ML estimates for real and hypothetical materials (not calculations):

- trigonal BaPtTeO₆ (P312): ML-r2SCAN widest phonon gap 126 cm-1
- LiFe2CuS4 (P2): ML-r2SCAN widest phonon gap 32 cm-1
- monoclinic Ca₅SrO₆ (calcium strontium oxide) (C2/m): ML-r2SCAN widest phonon gap 2 cm-1
- CsBeScTe3 (Cm): ML-r2SCAN+rVV10 widest phonon gap 120 cm-1
- cubic intermetallic PdCo₂Ni (Fm3̄m): ML-r2SCAN widest phonon gap 1 cm-1
- tetragonal KCdP (potassium cadmium phosphide) (P4/nmm): ML-r2SCAN widest phonon gap 18 cm-1
- rhombohedral Rb₂Sr(TeO₃)₂ (R3̄m): ML-r2SCAN widest phonon gap 275 cm-1
- monoclinic barium antimonate (BaSb₂O₆) (P2₁/c): ML-r2SCAN widest phonon gap 28 cm-1
- tetragonal Hf₃C₄ (hafnium carbide) (P4/mnc): ML-r2SCAN widest phonon gap 309 cm-1
- hexagonal intermetallic HfPd₂Pt₆ (P6₃/mcm): ML-r2SCAN widest phonon gap 0 cm-1
- SrCuGe4O10 (P4/ncc): ML-r2SCAN widest phonon gap 131 cm-1
- Am(BF4)2 (C2/m): ML-r2SCAN widest phonon gap 193 cm-1
- CsSeO3F (P21/c): ML-r2SCAN widest phonon gap 339 cm-1
- CaNi(SeO4)2 (R-3): ML-r2SCAN+U widest phonon gap 333 cm-1
- tetragonal LiFeS₂ (lithium iron sulfide) (I4̄2d): ML-r2SCAN widest phonon gap 30 cm-1
- tetragonal YCrAsO₆ (P4₂nm): ML-r2SCAN+U widest phonon gap 17 cm-1
- tetragonal YCo₃P₂ (yttrium cobalt phosphide) (P4̄2m): ML-r2SCAN widest phonon gap 35 cm-1
- hexagonal CaSiAsP (P6̄m2): ML-r2SCAN widest phonon gap 53 cm-1
- Mg2TiSiNi13Sn2 (P-4m2): ML-r2SCAN widest phonon gap 15 cm-1
- rhombohedral Li₃C₂I (R3m): ML-r2SCAN+rVV10 widest phonon gap 1016 cm-1
- rhombohedral tin(IV) sulfate (Sn(SO₄)₂) (R3): ML-r2SCAN widest phonon gap 272 cm-1
- triclinic LiInCr₄O₈ (lithium indium chromium oxide) (P1): ML-r2SCAN+U widest phonon gap 8 cm-1
- monoclinic CeC₂IrO₆ (C2/c): ML-r2SCAN widest phonon gap 326 cm-1
- monoclinic LiLaSiSe₄ (P2₁): ML-r2SCAN+rVV10 widest phonon gap 122 cm-1
- tetragonal Ga₃Al₅Sb₈ (gallium aluminum antimonide) (P4̄): ML-r2SCAN+rVV10 widest phonon gap 85 cm-1
- orthorhombic Ga₂SiO₅ (Pnnm): ML-r2SCAN widest phonon gap 103 cm-1
- tetragonal CrGeTeO₆ (P4₂nm): ML-r2SCAN+U widest phonon gap 43 cm-1
- rhombohedral MgGa₂Se₂O₂ (R3̄m): ML-r2SCAN+rVV10 widest phonon gap 115 cm-1
- tetragonal SnCoFeF₆ (tin cobalt iron fluoride) (P4₂nm): ML-r2SCAN+U widest phonon gap 6 cm-1
- Tl3TiCl7 (Cm): ML-r2SCAN+rVV10 widest phonon gap 32 cm-1
- monoclinic Au₂TeSe (Cm): ML-r2SCAN+rVV10 widest phonon gap 19 cm-1
- hexagonal SrZr₂N₃ (strontium zirconium nitride) (P6₃mc): ML-r2SCAN widest phonon gap 36 cm-1